Compound & Symmetry & System & Theory & Remark & Result \\
\hline
GaAs0.125Sb0.875/In0.125Ga0.875Sb on InAs0.258P0.742(001) & - & - & ML-HSE06 + spin-orbit coupling & this method failed a lab check & VBO (GaAs0.125Sb0.875 − In0.125Ga0.875Sb) -0.16 eV \\
Sc5Sb4S & C2/m & - & ML-DFT-r2SCAN & - & enthalpy of formation -1.31 eV per atom \\
glassy Ti17Se83 & - & - & ML-DFT-r2SCAN & a learned potential made the glass & static relative permittivity ε_r 12.2 \\
amorphous Se57Sn33Zn10 oxide & - & - & ML-r²SCAN+rVV10 & a learned potential made the glass & Young's modulus 54 GPa \\
cubic BaTe(100)/tetragonal Bi2MgO6(110) heterojunction & - & - & ML-r²SCAN+rVV10 with HSE06 band edges & - & VBO (BaTe − Bi2MgO6) 1.57 eV \\
Si & No. 227 & P(Si) center & ML-DFT-HSE06 & further charges may be stable & (+/0) charge transition level above the VBM 1.11 eV \\
NbCd6GaSe3S3O4 & No. 2 & T/K = 300 & ML-DFT-r2SCAN & - & lattice thermal conductivity without isotope scattering 1.58 W/(m·K) \\
Ga0.125In0.875As/InP0.5625As0.4375 heterostructure on Al0.3125Ga0.6875Sb(001) & - & - & ML-HSE06 + spin-orbit coupling & this method failed a lab check & CBO (InAs0.4375P0.5625 − In0.875Ga0.125As) 0.27 eV \\